Estimates from a network trained on simulations for materials that may not exist (not first-principles results):

Calculations on BaSnSiSe4 [P2_1/m, no. 11] with ML-G0W0 with spin-orbit coupling yield a predicted energy gap of 2.80 eV.

Calculations on BaSc4Se6 [Cmcm, no. 63] with ML-r2SCAN yield a bulk modulus B of 64 GPa.

Calculations on Ti3Ga on AlGaSb2(001) with ML-r²SCAN with HSE06 band edges (remark: this method failed a lab check) yield an n-type Schottky barrier of 0.51 eV.

With ML-r²SCAN+rVV10, we obtain for amorphous Pb11Ga7Sb82 (remark: a learned potential made the glass) a formation energy of 0.06 eV atom⁻¹.

With ML-HSE06, we obtain for a Ga interstitial in InGa3N4 [Cm, no. 8] (remark: further charges may be stable) a (0/+1) donor level above the valence band of 2.19 eV.

With ML-BEEF-vdW, on RPBE's structures, we obtain for the (010) face of SnSb2RhAu3 [Imm2, no. 44] a ΔE_COOH* (BEEF-vdW) of -0.10 eV.

Calculations on Li3FeRhO5 [P-1, no. 2] with ML-r²SCAN+U yield a predicted energy gap of 0.30 eV.

With ML-r²SCAN+rVV10, we obtain for Li3Ag3SnMo15Ru3 [R3m, no. 160] a predicted energy gap of 0.00 eV.

With ML-HSE06, we obtain for a F interstitial in K2NaScF6 [Fm-3m, no. 225] (remark: further charges may be stable) a (−1/0) acceptor level above the valence band of 2.48 eV.

Calculations on the (01-11) face of neodymium oxysulphide [P-3m1, no. 164] with ML-r2SCAN (remark: 4f levels left out) yield an ionisation energy of 5.22 eV.

With ML-r²SCAN+rVV10, we obtain for amorphous B80Si20 oxynitride with 68% N (remark: a learned potential made the glass) a mass per unit volume of 2.32 g cm⁻³.

Calculations on GaPO4(10-12) [P3_121] on top of Ga2AsP(001) [P-4m2] [zincblende (100)] with ML-r²SCAN+rVV10 (remark: this method failed a lab check) yield a W_sep of 1.27 J/m².

With ML-r2SCAN, we obtain for amorphous SiO2/HfO2 with an oxide layer of Ho, at 10.9×10¹⁴ cations/cm² (remark: a learned potential made the glass; this method failed a lab check; the HfO2 is largely crystalline) a Vt shift of -0.340 V.

With ML-r2SCAN, we obtain for Ba3MoOSe4 [P-3m1, no. 164] a bulk modulus B of 43.0 GPa.

Calculations on the (21-2) surface of HfZrO4 [P2/c] with ML-r2SCAN yield an ionisation energy of 7.09 eV.

With ML-r2SCAN, we obtain for the (123) face of CaPdGe2 [Immm, no. 71] a WF of 3.90 eV.